# Predictions of a model fitted to DFT for possibly hypothetical materials (not simulated directly)

According to ML-r²SCAN, NiSb on 6H-SiC(0001) has an interface energy of 1.56 J/m².
At the ML model of a dielectric-dependent hybrid with spin–orbit coupling level, the interface of BaZrO3 with La0.5Bi0.5YO3 on Sr0.5Pb0.5Zr0.75Sn0.25O3(001) (remark: this method failed a lab check) shows a hole barrier from the first layer into the second of -1.27 eV.
According to ML-r²SCAN with HSE06's shift, amorphous Ge11Ag9In80 (remark: a learned potential made the glass; this method failed a lab check) has a predicted Tauc gap of 0.89 eV.
At the ML-r²SCAN+rVV10 with HSE06 band edges level, a Sb (0001)/PrBr3 (10-10) Schottky contact (remark: this method failed a lab check; 4f levels left out) shows an electron barrier of 0.89 eV.
At the ML-GGA-PBEsol level, the (021) surface of Nb2O6Ra (Pbcn, no. 60) shows an ionization potential of 6.56 eV.
At the ML-r²SCAN+rVV10 level, the Os (0001)/GaPO4 (01−12) interface (remark: this method failed a lab check) shows a work of separation of 1.39 J/m².
According to ML-r²SCAN with HSE06 band edges, an oxygen-site vacancy in AsO4Sc (Cmcm, no. 63) (at the chemical potential limit most favorable to the defect) (remark: further charges may be stable) has a formation energy with Fermi level in mid gap of 1.02 eV.
According to ML-r²SCAN, carbon in ruthenium at 500 K has a free energy of segregation to grain boundaries of -1.09 eV.